ML-HSE06 + spin-orbit coupling gives the Ge/Si0.5Ge0.375Sn0.125 heterojunction on a (110) Si0.5Ge0.5 substrate (remark: this method failed a lab check) an electron barrier from the first layer into the second of -0.26 eV.
ML-HSE06 + spin-orbit coupling gives the Mg0.9375Hg0.0625Se/MgTe heterojunction on a (110) Hg0.625Zn0.375Te substrate (remark: this method failed a lab check) an electron barrier from the first layer into the second of 1.18 eV.
ML-r²SCAN gives crystalline W3HfN4 on amorphous SiO2 (remark: a learned potential made the glass; this method failed a lab check) an effective work function of 4.60 eV.
ML-r2SCAN with hybrid band edges predicts that amorphous HfO2 on Ge (remark: a learned potential made the glass; this method failed a lab check) has an electron barrier of 2.70 eV.
an ML model of the study of adsorption in HSE06 (starting from r2SCAN's structures) predicts that the (0001) surface of hexagonal SmLu3 (P6_3/mmc, #194) has an adsorption energy of F by HSE06 of -3.13 eV.
ML-r2SCAN+rVV10 gives monoclinic C16H19NO2 (P2_1, #4) (at a temperature of 300 K) an isotopically pure lattice thermal conductivity of 1.46 W/(m K).
ML-HSE06 + spin-orbit coupling gives the Cd0.6875Zn0.3125Se/Al0.75In0.25P heterojunction on a (001) GaAs substrate (remark: this method failed a lab check) a hole barrier from the first layer into the second of 0.07 eV.
ML-r2SCAN+U predicts that hexagonal CaCo(MoO3)F2 (P6_3, #173) (remark: without LO-TO splitting) has a top optical phonon of 755 cm⁻¹.
ML-r2SCAN+rVV10 predicts that a-ZrO2–HfO2–Al2O3 (50.3 mol% ZrO2, 42.8 mol% HfO2, 7 mol% Al2O3) (remark: a learned potential made the glass) has a formation energy of -3.64 eV/atom.
ML-r2SCAN with HSE06 band edges gives a Eu_Bi center in orthorhombic bismuth trioxide (Bi2O3) (Pccn, #56) (in the growth regime where the defect forms most readily) (remark: further charges may be stable) a formation energy with Fermi level in mid gap of 1.17 eV.
ML-r²SCAN gives a RuPt gate electrode on a-HfO2 (remark: a learned potential made the glass) a unrelaxed work of separation of 1.76 J/m².
ML-r2SCAN+rVV10 gives a-SnO2–Nb2O5 (87.6 mol% SnO2, 12.4 mol% Nb2O5) (remark: a learned potential made the glass) a formation energy of -2.00 eV/atom.